Estimated by a model fitted to DFT

| Crystal | Space group | Case | Functional | Binding energy (positive if they attract) (As_N(+1) + Sr_Al(0) → As_N–Sr_Al(+1)) [eV] |
|---|---|---|---|---|
| wurtzite AlN | P6_3mc, no. 186 | arsenic dopant on a nitrogen site complexed with a strontium dopant on an aluminum site | ML-estimated HSE06 | 1.5 |